Machine-learning estimates, not calculations

formula & functional & remark & work of separation [J/m²] \\
\hline
Si3Ge(112) (P-4m2) [diamond structure (110)] on Bi2In4S9(100) (P21/m) & estimated r²SCAN+rVV10 & - & 1 \\
I4/mmm MoSi2(110) on P-6m2 GaSe(0001) & estimated r²SCAN+rVV10 & this method failed a lab check: work of separation & 0.53 \\
Fm-3m YH2(110) on I4/mmm TiAl3(112) & estimated r²SCAN+rVV10 & - & 1.8 \\
Ni(001) on MnP-structured PdSi(111) & estimated r²SCAN+rVV10 & this method has passed no lab check, and failed one on pairs that react & 4.17 \\
YB4(100) (P4/mbm) on Al(110) (Fm-3m) & estimated r²SCAN+rVV10 & - & 2.49 \\
Cmcm KCuO2(010) on P-4m2 Si3Ge(210) [diamond structure (310)] & estimated r²SCAN+rVV10 & - & 1.57 \\
LaMg3(100) (Fm-3m) on Ag(100) (Fm-3m) & estimated r²SCAN+rVV10 & - & 1.96 \\
TiAl(110) (P4/mmm) on CsPbCl3(110) (Pm-3m) & estimated r²SCAN+rVV10 & this method failed a lab check: work of separation & 0.66 \\
Na(110) (Im-3m) on MoP2(010) (Cmc21) & estimated r²SCAN+rVV10 & - & 1.4 \\
HfGe2(010) (Cmcm) on RbBr(100) (Fm-3m) & estimated r²SCAN+rVV10 & this method failed a lab check: work of separation & 0.32 \\
YbSi2(10-11) (P6/mmm) on CuGaSe2(110) (I-42d) & estimated r²SCAN+rVV10 & this method failed a lab check: work of separation & 1.21 \\
R-3c LaCuO3(01-12) on Pbca PdS2(001) & estimated r²SCAN+rVV10 & this method failed a lab check: work of separation & 1.04 \\
HfH2(112) (I4/mmm) on Ru(10-10) (P63/mmc) & estimated r²SCAN+rVV10 & - & 3.67 \\
ZrGe2(010) (Cmcm) on YbHg(111) (Pm-3m) & estimated r²SCAN+rVV10 & - & 2.02 \\
P-6m2 TaN(11-20) on P-3m1 BaMg2As2(0001) & estimated r²SCAN+rVV10 & this method failed a lab check: work of separation & 2.01 \\
LaMg(110) (Pm-3m) on HfRu(110) (Pm-3m) & estimated r²SCAN+rVV10 & - & 2.71 \\
Hf2Ge(112) (I4/mcm) on Ta2N(0001) (P-31m) & estimated r²SCAN+rVV10 & - & 4.64 \\
NdTe(100) (Fm-3m) on HgCdTe2(001) (P-4m2) [zincblende (100)] & estimated r²SCAN+rVV10 & this method failed a lab check: work of separation & 0.86 \\
NbSe2(0001) (P63/mmc) on TiNiSn(100) (F-43m) & estimated r²SCAN+rVV10 & this method failed a lab check: work of separation & 1.57 \\
Ta2C(0001) (P-3m1) on ZrRh3(100) (Pm-3m) & estimated r²SCAN+rVV10 & - & 6.26 \\
Ti8C5(01-12) (R-3m) on Sr2TiO4(001) (I4/mmm) & estimated r²SCAN+rVV10 & this method failed a lab check: work of separation & 1.3 \\
BaTe3(101) (P-421m) on Mg2Sn(111) (Fm-3m) & estimated r²SCAN+rVV10 & - & 0.75 \\
TiRe(111) (Pm-3m) on Li2Te(111) (Fm-3m) & estimated r²SCAN+rVV10 & this method failed a lab check: work of separation & 1.7 \\
P63/mmc Ti3SiC2(0001) on I4/mmm XeF2(101) & estimated r²SCAN+rVV10 & this method failed a lab check: work of separation & 6.48 \\